{"compound": "W4Ra11O23", "space_group": "P1", "method": "ML-DFT-r2SCAN", "conduction-band effective mass [m0]": 1.55}
{"compound": "RhMgAgF6", "space_group": "P-31c", "method": "ML-r2SCAN+U", "conduction-band effective mass [m0]": 10.2}
{"compound": "Mn8WSi15O40", "space_group": "P-1", "method": "ML-r2SCAN+U", "conduction-band effective mass [m0]": 4.6}
{"compound": "Na2Mg(CO3)2", "space_group": "R-3m", "method": "ML-DFT-r2SCAN", "conduction-band effective mass [m0]": 0.89}
{"compound": "CdSr2O3", "space_group": "P-3m1", "method": "ML-DFT-r2SCAN", "conduction-band effective mass [m0]": 0.34}
{"compound": "Cu6ScCaCsS6", "space_group": "Cmcm", "method": "ML-DFT-r2SCAN", "conduction-band effective mass [m0]": 0.77}
{"compound": "GeBr4", "space_group": "P-43m", "method": "ML-r2SCAN+rVV10", "conduction-band effective mass [m0]": 0.62}
{"compound": "SrOHCl", "space_group": "R-3m", "method": "ML-r2SCAN, without spin-orbit coupling, over all directions", "conduction-band effective mass [m0]": 0.45}